Estimated by a model fitted to DFT

Within surrogate HSE06, diffusion of oxygen-site arsenic via oxygen vacancies in rutile titanium(IV) oxide (P42/mnm, #136) (q=-1) is found to have a migration barrier of 2.78 eV.